Estimated by a model fitted to DFT

4H-carborundum, diffusion of C-site Sn via C vacancies, q = 0
functional: ML-r2SCAN
migration barrier: 5.71 eV